Task: estimate the ML-r²SCAN with HSE06 band edges result for substitutional Cr on the Hf site in ordered Hf0.75Zr0.25O2 (I-42m) (remark: further charges may be stable).
Answer: E(0/-1) - E_VBM 2.58 eV

Q: What does ML-r²SCAN+U+rVV10 give for Ca2FeScO5 (Pmc21)?
A: The modulus of rigidity is 70 GPa.